Values estimated by a neural network for known or invented materials (not first-principles results):

* hexagonal Au$_3$La$_3$Nb$_5$Rh$_2$ (P$\bar{6}$2c, No. 190): ML-r2SCAN resistivity times mean free path 21.0 ×10⁻¹⁶ Ω m²
* trigonal Fe$_2$MnO$_8$Ra$_3$ (P$\bar{3}$m1, No. 164): ML-r²SCAN+U distance to the next conduction band of its spin 0.23 eV
* trigonal Ba$_3$CuO$_9$Te$_2$ (P$\bar{3}$m1, No. 164): ML-r2SCAN cohesive energy 4.65 eV/atom
* tetragonal Ru$_5$Te$_4$Y (P4/mmm, No. 123): ML-r2SCAN sunlight absorbed by an opaque piece 47.8 %
* cubic silver orthothioarsenite (P2$_1$3, No. 198): ML-r2SCAN largest longitudinal d 10.6 pC/N
* orthorhombic As$_5$Co$_6$Mn$_{12}$P$_9$ (Pmm2, No. 25): ML-r2SCAN interband ε2 (0.5 eV) 39.0
* tetragonal Ac$_3$P$_5$Pa$_2$S$_2$ (I4/mmm, No. 139): ML-r²SCAN shifted to the HSE06 gap + spin-orbit coupling onset of direct absorption at 10 per μm 1.46 eV
* CuYTeS (I212121): ML-r2SCAN Young's modulus 76 GPa
* Y2FeSb4Si2 (I4/mmm): ML-r2SCAN Curie Weiss temperature 18 K
* Ni$_3$Ge(100) [Pm$\bar{3}$m]/LaAlO$_3$(10$\bar{1}$1) [R$\bar{3}$c] junction, coincidence cell 2: ML-r²SCAN+rVV10 interface dipole 1.82 eV
* monoclinic HgNa$_3$O$_{16}$Rh$_8$ (Pm, No. 6), neutral V$_{O}$ defect: ML-r2SCAN change of the net moment by a vacancy -0.001 μB
* trigonal B$_3$Cu$_5$GeHf$_3$Nb$_3$Sn$_4$ (P3m1, No. 156): ML-r2SCAN states at the Fermi level 0.299 per eV per atom
* Ni6AuSb (Pm-3): ML-r2SCAN rms Fermi velocity 2.30 ×10⁵ m/s
* tetragonal Pd$_3$PtSe$_4$ (P4$_2$/m, No. 84): ML-r2SCAN electron density of states mass 0.62 m_e
* Pt6Ti23 (Fm-3m): ML-r2SCAN longitudinal sound speed 5.57 km/s
* triclinic C$_{32}$H$_{34}$N$_4$O$_2$ (P$\bar{1}$, No. 2): ML-r²SCAN+rVV10 shifted to the HSE06 gap onset of direct absorption at 1 per μm 2.70 eV
* AgCuCdSiTe4 (I-4), Sr on Ag's site: ML-DD-RSH-CAM (remark: further charges may be stable) transition level below conduction band (+1/0) 0.01 eV
* trigonal Co$_{10}$Ga$_4$MgNdZn$_2$ (P$\bar{3}$m1, No. 164): ML-r2SCAN resistivity times mean free path 19.3 ×10⁻¹⁶ Ω m²
* hexagonal AgAuLa$_2$S$_4$ (P$\bar{6}$m2, No. 187): ML-r²SCAN+rVV10 and r²SCAN highest polar longitudinal frequency 376 cm-1
* orthorhombic Se$_6$Si$_2$Ti (Pbca, No. 61): ML-r2SCAN hole mass (along c) 2.48 m_e
* hexagonal AlAs$_3$Ca$_3$ (P6$_3$/m, No. 176): ML-r²SCAN + spin-orbit coupling valence spin splitting coefficient α 0.0000 eV Å
* Rh2CdGe (P4/mmm): ML-r2SCAN reflectance (550 nm) 50.6 %
* monoclinic O$_6$SrW$_2$ (C2/m, No. 12): ML-r²SCAN+U Debye temperature of the mean phonon frequency 682 K
* rhombohedral AuF$_6$Tl (R$\bar{3}$, No. 148): ML-r2SCAN electron mass (in the ab plane) 2.67 m_e
* orthorhombic Al$_2$CaPd (Cmcm, No. 63): ML-r2SCAN sunlight absorbed by an opaque piece 38.0 %
* orthorhombic Ag$_2$RhY$_3$ (Cmmm, No. 65): ML-r2SCAN resistivity times mean free path along worst axis 15.1 ×10⁻¹⁶ Ω m²
* orthorhombic Cl$_5$CsHgK$_2$ (Aem2, No. 39): ML-r²SCAN+rVV10 cohesive energy 2.94 eV/atom
* monoclinic Cd$_2$Se$_3$Zn (Cc, No. 9), Cd$_{Zn}$ defect, in the growth that favours it most: ML-r²SCAN+rVV10 with HSE06 band edges (remark: further charges may be stable) formation energy with Fermi level at valence band top (charge 0) 0.02 eV
* monoclinic C$_{12}$H$_{20}$O$_4$ (P2$_1$, No. 4), (100) face, from the bulk band edges: ML-HSE06 electron affinity 0.34 eV
* BaSiF$_6$(11$\bar{2}$0) [R$\bar{3}$m]/Sr$_3$SiO(010) [Pnma] junction: ML-r²SCAN+rVV10 shortest distance across 2.30 Å
* Y$_3$Al$_5$O$_{12}$(110) [Ia$\bar{3}$d] covered by MoSe$_2$(0001) [P6$_3$/mmc]: ML-r²SCAN+rVV10 with HSE06 band edges conduction offset (film less substrate) -3.49 eV
* monoclinic Ca$_2$MoNiO$_6$ (P2$_1$/c, No. 14): ML-HSE06 electronic polarisability 15.4 Å³ per formula unit